The following values are all machine-learning estimates of the named functional's results, rather than calculations or measurements. Some random noise has been added.

Density functional theory with ML-HSE06 puts the defect-pair binding energy for interstitial Pd and a substitutional S atom in adjacent positions in the germanium lattice (remark: all defects neutral) at 1.44 eV.
Method: ML-HSE06; property: neutral binding energy (referenced to the two isolated neutral defects, positive if pairing is favoured); structure: interstitial Pd taken up by a vacant Zn site in ZnSe; value: 3.27 eV.
With ML-HSE06, the pair binding energy for Ta at a site normally held by Al directly beside Ru at an interstitial site in Al2O3 (C2/m) (remark: all defects neutral) is 1.83 eV.
The table lists the ML-r2SCAN+rVV10 work of separation (relaxed separated slabs minus the joined interface, per unit area, with the impurity on its preferred side) for a layer of Cu3Au(111) on a substrate of MgO(001) (rock salt structure) with an amount of Cl equivalent to 0.62 ML sandwiched between them (remark: this method failed a lab check: a work of adhesion's change between two substrates) as about 0.7 J/m2.
The ML-HSE06 pair stabilization energy (energy saved by combining two neutral defects into a neutral complex) for S substituting for O paired with one Li atom in place of a host Hf atom at nearest-neighbour distance in HfZrO4 is about 2.82 eV.
Entry for the 1NN complex of an adsorbed N atom with N on the Se sublattice in monolayer WSe2: ML-HSE06 neutral binding energy (referenced to the two isolated neutral defects, positive if pairing is favoured) = 1.05 eV.
Density functional theory with ML-r2SCAN puts the segregation energy (dopant energy at the best interface site minus that inside the semiconductor) for the Ru2Si (Co2Si type)/Ge(110) heterointerface hosting the Cr_i defect (remark: an idealized interface) at -3.24 eV.
Applied to Si containing a single Nb interstitial attached to a vacant site bordered by two Sn in substitutional positions, ML-HSE06 gives the interstitial binding energy (relative to the existing neutral cluster and a distant neutral interstitial, positive if bound) as 2.20 eV.
